non-crystalline In0.65Sn0.19Ga0.16O1.595 by ML-r²SCAN (remark: a learned potential made the glass) → static dielectric constant 15.3
non-crystalline Sn0.76Al0.15Ga0.09O1.88 by ML-r²SCAN (remark: a learned potential made the glass) → static dielectric constant 13.7
non-crystalline La0.68Si0.13Y0.1Ta0.09OxNy (N/(N+O) = 0.11) by ML-r²SCAN (remark: a learned potential made the glass) → static dielectric constant 23.1
non-crystalline Si0.8Li0.2O1.7 by ML-r²SCAN (remark: a learned potential made the glass) → static dielectric constant 4.72
non-crystalline Si0.86Ta0.14OxNy (N/(N+O) = 0.69) by ML-r²SCAN (remark: a learned potential made the glass) → static dielectric constant 9.0
amorphous Sn56Ga33Si11 oxide by ML-r²SCAN (remark: a learned potential made the glass) → static dielectric constant 12.5
amorphous Si95N5 at 2.375 g/cm³ by ML-r²SCAN (remark: a learned potential made the glass) → static dielectric constant 17.1
non-crystalline Y0.73Ti0.17La0.1O1.585 by ML-r²SCAN (remark: a learned potential made the glass) → static dielectric constant 20.4